Machine-learning estimates, not calculations

Q: What does ML-predicted r2SCAN give for interstitial La atoms carrying total charge +3 in SiGe in F-43m (ordered zinc-blende)?
A: The kinetic barrier to long-range diffusion is 1.51 eV.

Task: estimate the ML-HSE06 result for Cl on Si's site next to interstitial Fe in silicon.
Answer: association energy for Cl_Si(+1) + Fe_i(0) → Cl_Si–Fe_i(+1) 1.09 eV